# Neural-network predictions

Q: What does ML-r²SCAN+D4 give for C7H5N3O6 in P-1?
A: The enthalpy of formation is -0.2 eV/atom.